Estimated by a model fitted to DFT

According to ML-HSE06, the first-neighbour pair formed by Mn at an interstitial site and an extra Cl atom between lattice sites in silicon (remark: shallow levels aren't counted) has a E(+1/0) − E_VBM of 0.75 eV.

According to ML-estimated HSE06, Se on O's site next to Ta on Y's site in bixbyite Y2O3 has a binding energy for Se_O(+2) + Ta_Y(+2) → Se_O–Ta_Y(+4) of -0.59 eV.

At the surrogate HSE06 level, the P-on-Si substitution immediately neighbouring one H atom in place of a host Si atom in zinc-blende SiGe (an ordered alloy) shows a E_B (neutral) of 1.5 eV.

At the ML-predicted HSE06 level, C on Hf's site next to interstitial Li in m-HfO2 shows a binding energy (positive if they attract) (C_Hf(+3) + Li_i(+1) → C_Hf–Li_i(+4)) of 0.55 eV.

According to ML-predicted HSE06, the first-neighbour pair formed by a single Zn atom replacing Si and La on the Si sublattice in Si2N2O in Cmc21 (remark: shallow levels aren't counted) has a thermodynamic 0/-1 level above the valence band of 1.51 eV.

At the ML-predicted r2SCAN level, the Zn_Ag–V_Ag complex in fcc Ag shows a migration barrier of 0.59 eV.

At the surrogate HSE06 level, substitutional W on the Sc sublattice next to an extra, interstitial N atom in cubic Sc2O3 shows a binding energy for all-neutral constituents of 3.37 eV.

At the estimated r2SCAN level, Lu_int [+1] in ZnS in F-43m (zinc-blende) shows a kinetic barrier to long-range diffusion of 1.14 eV.

At the ML-HSE06 level, a H atom at an interstitial site paired with an O_i interstitial in sphalerite ZnTe shows a binding energy of the +1 complex of 0.42 eV.

At the ML-estimated r2SCAN level, mobile interstitial Ru in charge state +1 in bulk hexagonal BN shows a migration energy of 0.51 eV.

At the ML-estimated r2SCAN level, Fe_i in the +3 charge state in GaN in P63mc (wurtzite) shows a migration enthalpy of 1.47 eV.

At the surrogate HSE06 level, fluorine in place of one phosphorus atom paired with substitutional tin on the indium sublattice in zinc-blende InP in F-43m (remark: shallow levels aren't counted) shows a transition level above valence band (+3/+1) of 0.27 eV.

At the ML-estimated HSE06 level, the Hf_La-Cl_i complex in rhombohedral perovskite LaAlO3 (remark: shallow levels aren't counted) shows a transition level above valence band (+1/0) of 3 eV.

According to ML-predicted HSE06, In substituting for Si directly beside the In_Si substitutional defect in hafnon (HfSiO4) (remark: shallow levels aren't counted) has a ε(0/-1) above the valence band maximum of 1 eV.

According to estimated HSE06, the first-neighbour pair formed by one Al atom in place of a host La atom and an interstitial Cl atom in hexagonal La2O3 has a binding energy (attraction positive) for Al_La(0) + Cl_i(+1) → Al_La–Cl_i(+1) of 0.62 eV.

According to ML-estimated HSE06, interstitial Zr, q = 0 in AlAs (zinc-blende) has a migration barrier of 1.84 eV.

At the ML-predicted HSE06 level, the S-on-O substitution and Ca at a site normally held by Ga on neighbouring sites in crystalline InGaZnO4, with Ga and Zn ordered in rows shows a complex binding energy, Ca_Ga(-1) + S_O(0) → Ca_Ga–S_O(-1) of -0.06 eV.

According to ML-HSE06, a complex of a vanadium interstitial defect and Si-site Ge in β-Si3N4 has a binding energy (positive if they attract) (Ge_Si(0) + vanadium_i(+2) → Ge_Si–vanadium_i(+2)) of 0.05 eV.

At the ML-predicted HSE06 level, one Na atom in an interstitial position next to the Sn-on-Al substitution in wurtzite AlN in P63mc shows a binding energy associated with Sn_Al(-1) + Na_i(+1) + e⁻ → Sn_Al–Na_i(-1) of 1.21 eV.

At the ML-HSE06 level, an interstitial Na atom paired with C substituting for O at nearest-neighbour distance in beta-Ga2O3 shows a pair binding energy at total charge +3 of -0.57 eV.

At the ML-r2SCAN level, substitutional I on the C sublattice diffusing with a C vacancy [+1] in SiC (3C) shows a migration barrier of 5.43 eV.

At the estimated HSE06 level, the first-neighbour pair formed by a single Sb atom replacing Al and the C-on-O substitution in θ-Al2O3 (remark: shallow levels aren't counted) shows a transition level above valence band (+2/+1) of 1.96 eV.

At the ML-HSE06 level, Te on the S site next to interstitial Cu in 2H-MoS2 in P63/mmc shows a binding energy (positive if they attract) (Fermi level at the valence band's top) of 0.05 eV.

According to surrogate HSE06, the complex formed by the vanadium interstitial and the Na interstitial in m-zirconium oxide has an E_b (positive = bound) for Fermi level at the host's own trapped hole's level of -0.27 eV.